amorphous Si26B34N28H12 (at.%, mass density 2.310 g cm⁻³); ML-r²SCAN with HSE06's shift (remark: a learned potential made the glass; this method failed a lab check); refractive index at 633 nm 2.8
TlInGe2Se6 [P-1]; ML-r²SCAN+rVV10; elastic constant (C11) 41 GPa
Ti3AgP3O14 [C2/c]; ML-r²SCAN shifted to the HSE06 gap; refractive index at 589 nm 2.0
Cd4Te3S [R3m]; ML-r²SCAN + spin-orbit coupling; conduction spin splitting 0 meV
Zr5InSb2 [Pmm2, no. 25]; ML-DFT-r2SCAN; interband ε2 (1 eV) 33
Ag5Au3Si2 [Cmcm, no. 63]; ML-DFT-r2SCAN; rms Fermi velocity 7.2 ×10⁵ m/s
Tl6IrWSe8 [I4/mcm]; ML-r²SCAN+rVV10; cohesive energy 3.6 eV/atom
Ca2La5Ag4Pd3Ru2 [P-42m]; ML-DFT-r2SCAN; interband ε2 (3 eV) 11